crystal, space group, system, theory, remark, E(+1/0) - E_VBM [eV]
SiSb2, Pbam, substitutional Te impurity at the Sb site (Te(Sb)), ML-hybrid DFT (HSE06), further charges may be stable, 0.81
LiLaTeS, I-4m2, P on La's site, ML-hybrid DFT (HSE06), further charges may be stable, 0.44
ordered Mg0.5Cd0.5Sb2, P21, substitutional Al impurity at the Mg site (Al(Mg)), ML-hybrid DFT (HSE06), further charges may be stable, 1.19
In3YN4, Cm, antisite N on the Y sublattice (N(Y)), ML-r²SCAN with HSE06 band edges, further charges may be stable, 1.18
Cs4Zn8Sn5, P2/c, Zn interstitial (Zn(i)), ML-hybrid DFT (HSE06), further charges may be stable, 0.36
HgTiO3, R3c, antisite Ti on the Hg sublattice (Ti(Hg)), ML-r²SCAN with HSE06 band edges, further charges may be stable, 2.86
K3Ag3As2, R-3m, substitutional C impurity at the As site (C(As)), ML-hybrid DFT (HSE06), further charges may be stable, 0.26
YSc15In32O72, P3, substitutional La impurity at the Sc site (La(Sc)), ML-r²SCAN with HSE06 band edges, further charges may be stable, 0.65
NaSmSe2, R-3m, substitutional Mg impurity at the Na site (Mg(Na)), ML-hybrid DFT (HSE06), further charges may be stable; 4f levels left out, 2.53
BiCdO2Cl, I4mm, substitutional Si impurity at the O site (Si(O)), ML-r²SCAN with HSE06 band edges, further charges may be stable, 2.32
AgCuAl2O4, P-6m2, substitutional Ba impurity at the Ag site (Ba(Ag)), ML-r²SCAN with HSE06 band edges, further charges may be stable, 2.14
Cu2HfTe3, C2/m, substitutional S impurity at the Te site (S(Te)), ML-r²SCAN with HSE06 band edges, further charges may be stable, 0.01
Cu2O, Pn-3m, interstitial H, ML-r²SCAN with HSE06 band edges, further charges may be stable, 0.75
ordered MgSnAs1.5P0.5, C2, P vacancy (V(P)), ML-DD-RSH-CAM, further charges may be stable, 0.77
Mg2NbN3, Cmc21, substitutional O impurity at the N site (O(N)), ML-hybrid DFT (HSE06), further charges may be stable, 3.16
Au2(Te2O5)(TeO3)2, P212121, substitutional F impurity at the O site (F(O)), ML-DD-RSH-CAM, further charges may be stable, 2.62
ordered ZnTe0.5S0.5, P3m1, S interstitial (S(i)), ML-r²SCAN with HSE06 band edges, further charges may be stable, 0.01
Ca2MgWN4, P2, N vacancy (V(N)), ML-r²SCAN with HSE06 band edges, further charges may be stable, 2.72
CuAlSeS, Cc, substitutional Mg impurity at the Cu site (Mg(Cu)), ML-hybrid DFT (HSE06), further charges may be stable, 2.57
BaMg2As2, P-3m1, As vacancy (V(As)), ML-hybrid DFT (HSE06), further charges may be stable, 1.71
Ga3AlP4, I-42m, P on Ga's site, ML-r²SCAN with HSE06 band edges, further charges may be stable, 1.34
RhF3, R-3c, S on F's site, ML-r²SCAN with HSE06 band edges, further charges may be stable, 0.91
RbDyS2, R-3m, substitutional Zr impurity at the Dy site (Zr(Dy)), ML-DD-RSH-CAM, further charges may be stable; 4f levels left out, 3.14
Mg2V2O7, P21/c, interstitial Ni, ML-hybrid DFT (HSE06), further charges may be stable, 3.46
ordered PbZr0.25Ti0.75O3, I4mm, substitutional F impurity at the O site (F(O)), ML-r²SCAN with HSE06 band edges, further charges may be stable, 2.87
Ba2MgAs2, Cmc21, substitutional Pr impurity at the Ba site (Pr(Ba)), ML-r²SCAN+rVV10 with HSE06 band edges, further charges may be stable; 4f levels left out, 1.47
orthorhombic perovskite SrHfO3, Pnma, substitutional Cl impurity at the O site (Cl(O)), ML-r²SCAN with HSE06 band edges, further charges may be stable, 5.78
Ga7InSb8, F-43m, interstitial Sb, ML-r²SCAN with HSE06 band edges, further charges may be stable, 0.29
ScAsO4, I41/amd, Cr on Sc's site, ML-r²SCAN with HSE06 band edges, further charges may be stable, 1.32
ScBr3, Pm-3m, H at an interstitial site (H(i)), ML-r²SCAN with HSE06 band edges, further charges may be stable, 2.42
ZnC2O4, P21/c, substitutional F impurity at the O site (F(O)), ML-DD-RSH-CAM, further charges may be stable, 4.90
CdZnSe2, P-4m2, Se on Zn's site, ML-hybrid DFT (HSE06), further charges may be stable, 0.44